* interface of In0.3125Al0.6875N with In0.1875Al0.8125N (substrate: AlN(0001)): ML-HSE06+SOC (remark: this method failed a lab check) VBO (first layer − the second layer) 0.3 eV
* Lu2ZnGa2O7 (P63mc): ML-hybrid DFT (HSE06) predicted energy gap 3.9 eV
* palmierite-type strontium orthovanadate, interstitial hydrogen: ML-DD-RSH-CAM (remark: further charges may be stable) (0/+1) charge transition level above the VBM 3.9 eV
* interface of In0.375Ga0.625As0.75P0.25 with Al0.6875Ga0.3125As (substrate: In0.125Al0.875As(001)): ML-HSE06+SOC (remark: this method failed a lab check) CBO (second layer − the first layer) 0.5 eV
* Bi3InTe6 (R-3m): ML-r2SCAN+rVV10 (remark: without LO-TO splitting) ω_max(Γ) 151 cm⁻¹
* a-Ge–Si–As–Se (20 at.% Ge, 14 at.% Si, 9 at.% As and 57 at.% Se): an ML model of a learned potential ρ_mass 3.9 g/cm^3
* BiSrO2Br (Cmcm), substitutional carbon impurity at the oxygen site, optimal growth conditions for forming the defect: ML-r2SCAN with HSE06 band edges (remark: further charges may be stable) formation energy with the Fermi level at midgap 5.4 eV
* phosphoryl dibromide fluoride (Pnma), (210) facet: ML-r2SCAN+rVV10 surface energy σ 0.1 J/m2
* AgYTe2 (P3m1), neutral tellurium vacancy, at the Te-rich extreme: ML-r2SCAN+rVV10 ΔEf 2.2 eV
* Mg3GeO5 (R-3m), magnesium-on-oxygen antisite: ML-hybrid DFT (HSE06) (remark: further charges may be stable) (0/+1) charge transition level above the VBM 4.0 eV
* SiO2/HfO2 (amorphous, oxide dipole layer with Gd/Be = 75/25): ML-DFT (r2SCAN) (remark: a learned potential made the glass; this method failed a lab check; the HfO2 is largely crystalline) ΔVT -0.35 V
* Be2Ge2SbP3 (C2), evaluated at temperature T = 300 K: ML-DFT (r2SCAN) lattice thermal conductivity without isotope scattering 42 W/m·K